Read every value below as a machine-learned estimate of what the stated method would give, not as a calculation or measurement. Some random noise has been added.

Evaluating the E_bind (neutral pair from neutral constituents, energy released on pairing) for a C–Pd defect pair (C(Zn)–Pdᵢ) in zinc-blende ZnS (No. 216) with surrogate HSE06 gives 2.62 eV.
The surrogate HSE06 functional places the binding energy (positive if they attract) (between neutral defects) for a Ti–N defect pair (Ti_In–N_i) in CuAu-type InGaAs2 (ordered alloy) at 2.2 eV.
At the surrogate HSE06 level, the binding energy of the complex (isolated defects minus complex) for neutral defects for a molybdenum–bismuth defect pair (Mo_i–Bi_O) in beta-Ga2O3 is 1.7 eV.
This section concerns Bi on Ge's site next to Co on Ge's site in alpha-quartz GeO2 (P3121), whose E_bind (neutral defects, energy cost of separating the pair) in surrogate HSE06 is 4.6 eV.
Modelling W on N's site next to interstitial H in Si2N2O (Cmc21) with surrogate HSE06, one finds that the binding energy Eb (neutral pair from neutral constituents, energy cost of separating the pair) is about 4.2 eV.
If surrogate HSE06 is used for the complex formed by Si at the Ga position and a N interstitial defect in zincblende GaP, the resulting Eb for neutral pair from neutral constituents (isolated defects minus complex) is 2.00 eV.
The binding energy (positive if they attract) (between neutral defects) that surrogate HSE06 assigns to a lithium-on-indium substitution next to a tin-on-indium substitution in bixbyite indium oxide (Ia-3, No. 206) is 3.0 eV.
Property: binding energy for neutral defects (positive if bound); system: a sodium-for-silicon substitution complexed with a tellurium-for-oxygen substitution in hafnon (hafnium silicate); surrogate HSE06 value: about 6.5 eV.
The entry for a selenium monovacancy paired with a substitutional iron impurity at the tungsten site in 2H-WSe<sub>2</sub> records the surrogate HSE06 binding energy (positive if they attract) (between neutral defects) as 1.1 eV.
In surrogate HSE06, the binding energy Eb for neutral defects (energy cost of separating the pair) associated with an O–Ni defect pair (O_i–Ni_i) in baddeleyite (zirconia) is 3.2 eV.
Our surrogate HSE06 estimate of the binding energy (positive if they attract) (between neutral defects) for the V_Sn–B_i pair in cassiterite (SnO2) is about 7.41 eV.
